Learned estimates of DFT results

| compound | space group | case | functional | remark | result |
|---|---|---|---|---|---|
| Al0.6875Ga0.3125P/Si0.25Ge0.6875Sn0.0625 heterojunction, strained to Si0.75Ge0.25 (001) | - | - | ML-HSE06 + spin-orbit coupling | this method failed a lab check | conduction band step from Al0.6875Ga0.3125P to Si0.25Ge0.6875Sn0.0625 0.21 eV |
| In0.1875Ga0.8125As/InP on AlAs0.6875P0.3125(001) | - | - | ML-HSE06 + spin-orbit coupling | this method failed a lab check | conduction band step from In0.1875Ga0.8125As to InP 0.02 eV |
| sodium contact to 3C-SiC(100) | - | - | ML-r2SCAN with HSE06 band edges | this method failed a lab check | n-type Schottky barrier height 0.75 eV |
| Hf2N2S | P-3m1 | - | ML-DFT-r2SCAN | - | formation energy per atom -2.00 eV per atom |
| Mn | P4132 | dilute Mo solute | ML-DFT-r2SCAN | - | solution energy referenced to the solute's elemental chemical potential 0.25 eV |
| GaZn3 | P6_3/mmc, no. 194 | - | ML-DFT-r2SCAN | - | plasma frequency 9.23 eV |
| Al0.5625Ga0.4375As0.875P0.125/cadmium telluride heterojunction, strained to InP (110) | - | - | ML-HSE06 + spin-orbit coupling | this method failed a lab check | valence band step from CdTe to Al0.5625Ga0.4375As0.875P0.125 -0.52 eV |
| AlAuBe2Te4 | I-42m, no. 121 | interstitial Mn (Mn_i) | an ML model of the study of a defect (r2SCAN, against HSE06's band edges) | further charges may be stable | defect formation enthalpy at mid-gap EF under the growth conditions most favourable to the defect 2.61 eV |
| Al2MnSe3S | P2/c, no. 13 | 300 K | ML-r2SCAN+rVV10 | - | phonon thermal conductivity of the isotopically pure crystal 4.2 W m⁻¹ K⁻¹ |
| KTa0.25Nb0.75O3/Ba0.5Sr0.5ZrO3 heterojunction, strained to SrHfO3 (001) | - | - | an ML model of a dielectric-dependent hybrid + spin-orbit coupling | this method failed a lab check | valence band step from Ba0.5Sr0.5ZrO3 to KTa0.25Nb0.75O3 0.63 eV |
| InPr2SbO7 | Imma, no. 74 | - | ML-r2SCAN, with HSE06's ε∞ | - | εs 17.2 |
| amorphous In87Sn9Zn4 oxide | - | - | ML-r2SCAN+rVV10 | a learned potential made the glass | Young's modulus 110 GPa |
| TiAl2MgN4 | Pc, no. 7 | - | ML-DFT-HSE06 | - | formation energy per atom -1.39 eV per atom |
| Ag6Ni2MnMg5Ge2 | P4/mmm, no. 123 | - | ML-DFT-r2SCAN | - | G-modulus 33.1 GPa |
| PoZr2O6 | P42/mnm | - | ML-DFT-HSE06 | - | estimated Eg 3.84 eV |
| stannite Cu2CdGeTe4(001) on top of zinc-blende zinc telluride (110) | - | - | ML-r2SCAN+rVV10 with HSE06 band edges | - | valence band step from ZnTe to Cu2CdGeTe4 0.77 eV |
| AlTi3C3 | Cmcm | (110) surface | ML-DFT-PBEsol | - | surface energy γ 2.09 J/m2 |
| Li3Cu4Pt | I4/mmm, no. 139 | - | ML-DFT-r2SCAN | - | plasma frequency 6.02 eV |
| Na2P2O5F2 | C2/c, no. 15 | - | ML-r2SCAN+rVV10 | - | electron effective mass m* 0.56 mₑ |
| MnSb2O6S | C2/c | - | ML-r2SCAN+U | - | electron effective mass m* 1.38 mₑ |
| AgBiPdF6 | P42nm | - | ML-DFT-r2SCAN | - | estimated Eg 1.55 eV |
| Re(0001) on HfGeO4(112) (scheelite structure) | - | - | ML-r2SCAN+rVV10 | this method failed a lab check | work of separation (WoS) 2.17 J/m2 |
| Al0.5625Ga0.4375As/Hg0.125Zn0.875S heterojunction, strained to InP (001) | - | - | ML-HSE06 + spin-orbit coupling | this method failed a lab check | valence band step from Hg0.125Zn0.875S to Al0.5625Ga0.4375As 0.83 eV |
| RuGdCa2O6 | C2/m, no. 12 | - | ML-DFT-HSE06 | - | estimated Eg 2.39 eV |